Values estimated by a neural network for real and hypothetical materials (not calculations)

We ran ML-r2SCAN+rVV10 on the (001) facet of KNaBeCl4 in No. 11 (from the bulk band edges) and found that its ionization potential is 6.65 eV. We ran ML-HSE on the (310) facet of Ba4CdO5 in No. 87 (from the bulk band edges) and found that its ionization potential is 3.89 eV. We ran ML-r2SCAN+U on the (010) surface of TeTiO4 in P21/c (from the bulk band edges) and found that its ionization potential is 6.82 eV. When the (112) facet of NaLi2Bi3S6 in No. 12 (from the bulk band edges) is calculated with ML-r2SCAN+rVV10, the ionization potential is 5.11 eV. When the (114) facet of Th9O10Te8 in No. 139 (from the bulk band edges) is calculated with ML-HSE, the ionization potential is 4.37 eV. We ran ML-r2SCAN+rVV10 on the (130) surface of BaCaZnP2 in Cmc21 (from the bulk band edges) and found that its ionization potential is 3.11 eV. When the (120) facet of Ba3Sr9H16S20 in No. 76 (from the bulk band edges) is calculated with ML-HSE, the ionization potential is 5.56 eV. When the (0001) surface of RbScO2 in R-3m (from the bulk band edges) is calculated with ML-HSE, the ionization potential is 2.11 eV. We ran ML-HSE on the (012) facet of BaIn2Te2S2 in No. 22 (from the bulk band edges) and found that its ionization potential is 6.08 eV. When the (110) surface of Zn(BBr4)2 in C2/c (from the bulk band edges) is calculated with ML-HSE, the ionization potential is 7.79 eV. We ran ML-r²SCAN on the (011) facet of Cs2Li3AlO4 in No. 72 (from the bulk band edges) and found that its ionization potential is 3.16 eV. When the (101) facet of Rb2KReO4 in No. 82 (from the bulk band edges) is calculated with ML-r²SCAN, the ionization potential is 2.32 eV. When the (101) facet of neodymium cuprate in No. 64 (from the bulk band edges) is calculated with ML-HSE (remark: 4f levels left out), the ionization potential is 5.88 eV. When the (10-1) facet of SnSbGaS4 in No. 4 (from the bulk band edges) is calculated with ML-HSE, the ionization potential is 5.75 eV. When the (100) facet of Mg3MnZr2N6 in No. 12 (from the bulk band edges) is calculated with ML-r²SCAN, the ionization potential is 4.16 eV. We ran ML-r²SCAN on the (110) facet of Bi2CrO2(VO4) in No. 2 (from the bulk band edges) and found that its ionization potential is 4.03 eV. We ran ML-HSE on the (114) facet of Be4Te3Se in No. 115 (from the bulk band edges) and found that its ionization potential is 5.71 eV. We ran ML-r²SCAN on the (110) facet of MgV4O10 in No. 11 (from the bulk band edges) and found that its ionization potential is 6.48 eV. When the (31-1) surface of MgS6F2 in C2/m (from the bulk band edges) is calculated with ML-r2SCAN+rVV10, the ionization potential is 5.99 eV. When the (110) facet of Y4TiO8 in No. 62 (from the bulk band edges) is calculated with ML-r²SCAN, the ionization potential is 5.16 eV. When the (01-12) facet of Y6MoO12 in No. 148 (from the bulk band edges) is calculated with ML-HSE, the ionization potential is 6.01 eV. We ran ML-HSE on the (0001) facet of Sc18WMo2O36 in No. 147 (from the bulk band edges) and found that its ionization potential is 7.76 eV. When the (2-1-16) facet of Li16Ta2OP8 in No. 148 (from the bulk band edges) is calculated with ML-r²SCAN, the ionization potential is 4.02 eV. We ran ML-HSE on the (120) surface of Ag2SnSiS4 in Pmn21 (from the bulk band edges) and found that its ionization potential is 5.87 eV. We ran ML-HSE on the (100) facet of lutetium tantalate in No. 14 (from the bulk band edges) and found that its ionization potential is 7.43 eV. When the (11-20) facet of SrCdGa2Sb2Se2 in No. 160 (from the bulk band edges) is calculated with ML-HSE, the ionization potential is 4.48 eV. When the (101) facet of SrMg2S3 in No. 71 (from the bulk band edges) is calculated with ML-HSE, the ionization potential is 5.05 eV. We ran ML-r2SCAN+rVV10 on the (20-1) facet of BaNb2F12 in No. 5 (from the bulk band edges) and found that its ionization potential is 10.70 eV. We ran ML-r²SCAN on the (100) facet of Sn3GeTeSe3 in No. 5 (from the bulk band edges) and found that its ionization potential is 4.41 eV. We ran ML-r²SCAN on the (001) facet of Ba2SrCrO6 in No. 139 (from the bulk band edges) and found that its ionization potential is 3.88 eV. When the (11-3) surface of NiHf2O5 in Pc (from the bulk band edges) is calculated with ML-r2SCAN+U, the ionization potential is 6.66 eV. We ran ML-r²SCAN on the (11-21) facet of Zn3Ga3NbSi2O14 in No. 150 (from the bulk band edges) and found that its ionization potential is 7.82 eV.